Estimated by a model fitted to DFT

| Crystal | Space group | System | Method | Remark | Result |
|---|---|---|---|---|---|
| monoclinic HfO2 | - | Li_Hf-Ti_Hf pair | estimated HSE06 | shallow levels aren't counted | (-3/-4) level measured from the valence band maximum 4.62 eV |
| 4H-SiC | - | N_C-Cu_i complex | ML-predicted HSE06 | - | binding energy (positive if they attract) (N_C(+1) + Cu_i(+1) → N_C–Cu_i(+2)) -0.45 eV |
| diamond cubic Si | Fd-3m | Se_Si-Na_i complex | ML-estimated HSE06 | - | binding energy (positive if they attract) (Fermi level at the valence band's top) -0.75 eV |
| wurtzite GaN | - | complex of an Y_Ga substitution and a nitrogen vacancy | ML-predicted HSE06 | - | complex binding energy for total charge +2 0.56 eV |